Machine-learning estimates, not calculations

According to surrogate r²SCAN+rVV10, hexagonal LaGa2(0001)/cubic ZrIr3(111) has a work of separation per unit area of 3.68 J m-2.

According to surrogate r²SCAN+rVV10, rhombohedral Pt2Te3(0001)/hexagonal ScTe(10-10) has a work of separation per unit area of 0.28 J m-2.

At the surrogate r²SCAN+rVV10 level, cubic TbZn(110)/cubic TiN(100) shows a work of separation per unit area of 2.02 J m-2.

At the surrogate r²SCAN+rVV10 level, cubic Na(111)/hexagonal Ru(0001) shows a work of separation per unit area of 1.6 J m-2.

At the surrogate r²SCAN+rVV10 level, monoclinic Pt3Si(11-1)/tetragonal Ti5Te4(100) shows a work of separation per unit area of 1.84 J m-2.

At the surrogate r²SCAN+rVV10 level, Pm-3m TiTc(100) on I4/mmm KrF2(101) (remark: this method failed a lab check: work of separation) shows a work of separation per unit area of 7.13 J m-2.

At the surrogate r²SCAN+rVV10 level, Ir(111) on LaAlO3(10−10) (rhombohedral perovskite structure) (remark: this method failed a lab check: a work of adhesion's change between two substrates) shows an interface separation energy of 1.27 J m-2.

At the surrogate r²SCAN+rVV10 level, cubic Ag(100)/tetragonal MgGeP2(110) (remark: this method failed a lab check: work of separation) shows a work of separation per unit area of 1.34 J m-2.

At the surrogate r²SCAN+rVV10 level, trigonal TiSe2(0001)/cubic ZrRh3(110) shows a work of separation per unit area of 1.94 J m-2.

According to surrogate r²SCAN+rVV10, rhombohedral Ga2O3(01-12)/cubic Cs2PtCl6(100) has a work of separation per unit area of 0.26 J m-2.

According to surrogate r²SCAN+rVV10, tetragonal Mo2N(001)/tetragonal HgI2(001) (remark: this method failed a lab check: work of separation) has a work of separation per unit area of 1.66 J m-2.

At the surrogate r²SCAN+rVV10 level, rhombohedral PrAlO3(01-12)/cubic SrO(100) shows a work of separation per unit area of 1.32 J m-2.

According to surrogate r²SCAN+rVV10, tetragonal FePt(001)/tetragonal TaAs(101) has a work of separation per unit area of 4.16 J m-2.

According to surrogate r²SCAN+rVV10, cubic SrHg(110)/cubic PtIn2(110) has a work of separation per unit area of 1.65 J m-2.

According to surrogate r²SCAN+rVV10, Im-3m V(111) on Pa-3 PdAs2(111) has a work of separation per unit area of 5 J m-2.

At the surrogate r²SCAN+rVV10 level, P-1 HfZrO4(001) [baddeleyite (001)] on I4/mmm Ca2ZnN2(001) shows a work of separation per unit area of 1.61 J m-2.

At the surrogate r²SCAN+rVV10 level, cubic YZn(110)/orthorhombic P2O5(100) (remark: this method failed a lab check: work of separation) shows a work of separation per unit area of 0.96 J m-2.

According to surrogate r²SCAN+rVV10, monoclinic HfSe3(001)/tetragonal HfO2(100) has a work of separation per unit area of 0.68 J m-2.

According to surrogate r²SCAN+rVV10, cubic Pt(111)/cubic V3Sb(110) has a work of separation per unit area of 6.4 J m-2.

According to surrogate r²SCAN+rVV10, tetragonal Sn(110)/cubic Li2S(110) (remark: this method failed a lab check: work of separation) has a work of separation per unit area of 0.45 J m-2.

At the surrogate r²SCAN+rVV10 level, tetragonal SrGa4(101)/hexagonal Mg(10-10) shows a work of separation per unit area of 1.42 J m-2.

According to surrogate r²SCAN+rVV10, cubic TaN(100)/tetragonal LuPO4(110) (remark: this method failed a lab check: work of separation) has a work of separation per unit area of 1.01 J m-2.

At the surrogate r²SCAN+rVV10 level, rhombohedral BiFeO3(11-20)/cubic ZnS(110) shows a work of separation per unit area of 1.21 J m-2.

According to surrogate r²SCAN+rVV10, cubic PrHg(110)/cubic Au(111) has a work of separation per unit area of 2.42 J m-2.

At the surrogate r²SCAN+rVV10 level, hexagonal Cr2AlC(0001)/orthorhombic Co2Si(101) shows a work of separation per unit area of 5.38 J m-2.

At the surrogate r²SCAN+rVV10 level, tetragonal Mn2Au(110)/orthorhombic AlInN2(100) [wurtzite (11-20)] (remark: this method failed a lab check: work of separation) shows a work of separation per unit area of 2.05 J m-2.

According to surrogate r²SCAN+rVV10, hexagonal InGaO3(0001)/cubic CsCl(100) has a work of separation per unit area of 0.75 J m-2.

At the surrogate r²SCAN+rVV10 level, hexagonal BeO(0001)A/rhombohedral ZnPdF6(01-12) shows a work of separation per unit area of 1.47 J m-2.

At the surrogate r²SCAN+rVV10 level, cubic Au(100)/tetragonal InPS4(100) (remark: this method failed a lab check: work of separation) shows a work of separation per unit area of 0.85 J m-2.

At the surrogate r²SCAN+rVV10 level, Pnma SrRuO3(010) on P6/mmm NbAu2(11-20) shows a work of separation per unit area of 3.08 J m-2.

At the surrogate r²SCAN+rVV10 level, F-43m TmNiSb(110) on Fd-3m C(111) shows a work of separation per unit area of 3.15 J m-2.

At the surrogate r²SCAN+rVV10 level, hexagonal NbAu2(11-20)/cubic PdAs2(100) shows a work of separation per unit area of 2.54 J m-2.